Ga2O (#2), temperature: 300 by ML-r2SCAN meta-GGA → direction-averaged phonon thermal conductivity of the isotopically pure crystal at 300 K from the Boltzmann transport equation with r2SCAN 3.6 W/(m·K)
MgScZrN3 (Imm2), at 300 K by ML-r2SCAN meta-GGA → monoisotopic lattice thermal conductivity 15.9 W/(m·K)
Mg6Sn3As2P6 (#143), temperature: 300 by ML-r2SCAN meta-GGA → direction-averaged phonon thermal conductivity of the isotopically pure crystal at 300 K from the Boltzmann transport equation with r2SCAN 5.3 W/(m·K)
LiMg2Fe2N3 (#15), at 300 K by ML-r2SCAN meta-GGA → monoisotopic lattice thermal conductivity 9.4 W/(m·K)